Compound, Space group, Method, Result
AlCu3Ti, P21/m, ML-r²SCAN, mean sound speed 3.1 km/s
C6H10N2S2, I4/mmm, ML-r2SCAN+rVV10 shifted to the HSE06 gap, refractive index at long wavelengths 1.9
KGaCl4, Pnma, ML-r2SCAN+rVV10, gap slope with pressure 18 meV/GPa
HKO3TlV, C2, ML-r2SCAN+rVV10, highest phonon frequency 2306 cm-1
ThCr2Si2, I4/mmm, ML-r²SCAN, states at Fermi level with spin-orbit coupling 0.37 per eV per atom
SnTe3, P4/mmm, ML-r2SCAN+rVV10, elastic constant (C12) 48 GPa
Ga8Nb4NpO22Ru3, P21/c, ML-r2SCAN shifted to the HSE06 gap, refractive index at 589 nm (along c) 2.5
DyNb6Al6, P6/mmm, ML-r²SCAN, least unscreened plasma energy over polarisations 2.6 eV